Estimates, from a fitted model

Each compound, then its ML-estimated thermal conductivity κ [W/(cm K)]
Zr0.97Ru0.03O2 0.067
WCl5.76Br0.24 0.0123
B3Ca6HoO14Sn 0.0184
Co4GeLa4 0.0121
Cd2Si [Fm-3m] 0.105
CdCu2Se2 0.0096
Er5P2O12 0.0266
La0.995Nd0.005VO4 0.0469